Estimates for ideal, clean interfaces

[ML-r2SCAN+rVV10] Nb(110) on BaO(110) (rock salt structure) (remark: this method failed a lab check: a work of adhesion's change between two substrates): work of separation (WoS) = 1.71 J/m²
[ML-r2SCAN+rVV10] hexagonal ScB2(0001) with a tetragonal FePt(101) overlayer: work of interfacial separation = 4.5 J/m²
[ML-r2SCAN+rVV10] rhombohedral HgIn(01-12) with a cubic LaRh2(100) overlayer: work of interfacial separation = 2.45 J/m²
[ML-r2SCAN+rVV10] antifluorite Be2C(111) with a γ-AgI(111)A overlayer: work of interfacial separation = 0.45 J/m²
[ML-r2SCAN+rVV10] P63/mmc Cd(0001) on C2/m ZnV2O6(001) (remark: this method failed a lab check: work of separation): work of interfacial separation = 0.39 J/m²
[ML-r2SCAN+rVV10] Im-3m Li(110) on R3c ZnSnO3(11-20) (remark: this method failed a lab check: work of separation): work of interfacial separation = 3.04 J/m²
[ML-r2SCAN+rVV10] fluorite CaF2(111) with a cubic SnTe(100) overlayer: work of interfacial separation = 0.25 J/m²
[ML-r2SCAN+rVV10] Fm-3m NiSi2(111) on P41212 TeO2(110) (remark: this method failed a lab check: work of separation): work of interfacial separation = 1.56 J/m²